According to ML-DFT-r2SCAN, Ca<sub>2</sub>Cu<sub>3</sub>O<sub>5</sub> in #65 has a highest phonon frequency ω<sub>max</sub> of 668 cm-1. At the ML-r2SCAN+rVV10 level, SbSiTe3 in R-3, No. 148 shows a highest phonon frequency ω<sub>max</sub> of 438 cm-1. At the ML-DFT-r2SCAN level, SrCa<sub>2</sub>Ga<sub>3</sub>Ir<sub>3</sub> in #157 shows a highest phonon frequency ω<sub>max</sub> of 250 cm-1. At the ML-DFT-r2SCAN level, Ce4C3N in Pm-3m shows a highest phonon frequency ω<sub>max</sub> of 488 cm-1. According to ML-r2SCAN+rVV10, Bi<sub>2</sub>Te<sub>3</sub> in #12 has a highest phonon frequency ω<sub>max</sub> of 148 cm-1. According to ML-r2SCAN+rVV10, Li<sub>2</sub>As<sub>2</sub>N<sub>4</sub>(NH)<sub>4</sub> in #14 has a highest phonon frequency ω<sub>max</sub> of 3645 cm-1. According to ML-r2SCAN+rVV10, Na<sub>2</sub>H<sub>2</sub>Se in #15 has a highest phonon frequency ω<sub>max</sub> of 2621 cm-1. At the ML-DFT-r2SCAN level, Mg<sub>2</sub>ZnAs<sub>2</sub> in #156 shows a highest phonon frequency ω<sub>max</sub> of 322 cm-1. At the ML-DFT-r2SCAN level, CaIn<sub>2</sub>SnSe<sub>6</sub> in #29 shows a highest phonon frequency ω<sub>max</sub> of 261 cm-1. According to ML-r2SCAN+rVV10, SrCaSe<sub>2</sub>S<sub>2</sub> in #1 has a highest phonon frequency ω<sub>max</sub> of 387 cm-1. At the ML-DFT-r2SCAN level, Ac(CN2)Cl in P21/m shows a highest phonon frequency ω<sub>max</sub> of 2190 cm-1. At the ML-DFT-r2SCAN level, AgIn<sub>8</sub>GaAl<sub>6</sub>O<sub>24</sub> in #187 shows a highest phonon frequency ω<sub>max</sub> of 788 cm-1. According to ML-DFT-r2SCAN, KGa11O17 in P63/mmc has a highest phonon frequency ω<sub>max</sub> of 807 cm-1. At the ML-r2SCAN+U level, KBO<sub>3</sub> in #221 shows a highest phonon frequency ω<sub>max</sub> of 1434 cm-1. At the ML-DFT-r2SCAN level, MnThO<sub>3</sub> in #63 shows a highest phonon frequency ω<sub>max</sub> of 675 cm-1. At the ML-DFT-r2SCAN level, Cs<sub>4</sub>KNaGa<sub>2</sub>F<sub>12</sub> in #166 shows a highest phonon frequency ω<sub>max</sub> of 542 cm-1.